The numbers that follow are not calculations or measurements: all are machine-learned estimates of what the specified method would give. Some random noise has been added.

At the ML-DFT-HSE06 level, the binding energy (drop in energy from two distant neutral defects to one neutral pair) for the Pd adatom and the Al adatom in adjacent positions in the 1L WSe<sub>2</sub> lattice is 2.6 eV.
The E<sub>bind</sub> for neutral defects (positive = bound) obtained with ML-DFT-HSE06 for substitutional Mn on the Ge site paired with a Ru interstitial defect (Mn<sub>Ge</sub>–Ru<sub>i</sub>) in zincblende Si<sub>0.5</sub>Ge<sub>0.5</sub> (F-43m, No. 216, ordered alloy phase) is 1.9 eV.
For a Zn_Si-Zn_Si pair in zinc blende Si0.5Ge0.5 (F-43m, alloy in an ordered configuration), we find the ML-DFT-HSE06 binding energy E_b for neutral defects (energy released on pairing) to be 0.69 eV.
The ML-r2SCAN+rVV10 number for the film-substrate work of separation (including relaxation, with the impurity remaining on the surface where it is more stable) of the Ru(0001)/TaN(11-20) (ε-TaN type) stack with 13.4 atoms of Cl per square nanometre between the layers (remark: this method has passed no lab check, and failed one on pairs that react) is about 1.7 J/m².
Applied to a vacant W site paired with a Cl-on-Se substitution in 2H-WSe₂, ML-DFT-HSE06 gives the binding energy Eb for neutral pair from neutral constituents (energy released on pairing) as about 1.4 eV.
The value we adopt for the ML-r2SCAN+rVV10 relaxed separation work of the Pb(111)/Al-ended 211 MAX-type Ti<sub>2</sub>AlC(0001) interface with S at 12.4 atoms per nm² (remark: this method has passed no lab check, and failed one on pairs that react) is about 0.7 J/m².
With the ML-DFT-HSE06 functional, the E_bind (positive if bound) for neutral defects for a Re substitutional next to S at an interstitial site in diamond cubic silicon (Fd-3m) works out to 1.2 eV.
ML-DFT-r2SCAN | Rh(111) deposited over an amount of Mn equivalent to 0.53 ML on rutile-type OsO<sub>2</sub>(101) (remark: not checked against measurements) | relaxed separation work | 3.56 J/m²
With exchange and correlation described by ML-DFT-r2SCAN, the segregation energy (final minus initial energy as the dopant leaves the semiconductor interior for the best interface site) for interstitial Ru at the interface of TiPt<sub>3</sub> on Si(110) (remark: an idealized interface) is -1.9 eV.
For an Au–Ag defect pair (Au_Si–Ag_i) in zincblende GeSi (long-range-ordered alloy), the E_b (neutral defects, positive if bound) expected from ML-DFT-HSE06 is 1.1 eV.
As for ScPd<sub>2</sub>Ga on Si(100) with a single Zr interstitial at the interface (remark: an idealized interface), the interfacial segregation energy with ML-DFT-r2SCAN comes out at -2.1 eV.
When Cu_{Si}–Zn_{Si} in silicon-I is treated with ML-DFT-HSE06, the Eb (neutral defects, energy cost of separating the pair) is 1.0 eV.
The ML-DFT-r2SCAN data give the relaxed separation work for Sn(100) bonded to Si-ended 312 MAX-type Ti<sub>3</sub>SiC<sub>2</sub>(0001) with 8.2e14 atoms/cm² of F in between (remark: not checked against measurements) as 0.3 J/m².
The ML-DFT-r2SCAN number for the segregation energy of interstitial Al at the interface of Si(100) with an overlayer of amorphous SiO<sub>2</sub> (remark: an idealized interface; a learned potential made the glass) is -0.8 eV.
The ML-DFT-HSE06 pairing energy for neutral pair from neutral constituents (positive = bound) for the (F_C–Ga_Si) defect complex in 3C-SiC (F-43m) is about 2.8 eV.
Property: bulk-to-interface segregation energy; system: the CaAl<sub>2</sub>/Si(111) heterointerface hosting substitutional Sb (remark: an idealized interface); ML-DFT-r2SCAN value: about -1.3 eV.
Note on one F atom in an interstitial position sitting between the Cr<sub>3</sub>Si (A15) film and the Si(110) surface (remark: an idealized interface): interfacial segregation energy (energy at the preferred interface site, taking the semiconductor interior as zero) with ML-DFT-r2SCAN is -1.8 eV.
Based on ML-DFT-r2SCAN, the relaxed work of separation (impurity left on the energetically preferred surface) for the Zr(0001)-on-FeB-type TiSi(110) interface carrying 8.8e14 atoms/cm² of O (remark: not checked against measurements) is estimated at about 1.4 J/m².
